Output of a DFT surrogate for known or invented materials.

ML-r2SCAN run on Ti8C2O [C2/m], (110) surface finished: work function = 3.45 eV
ML-r2SCAN run on NiP/H-terminated diamond (111) finished: areal energy density of the interface = 0.35 J m⁻²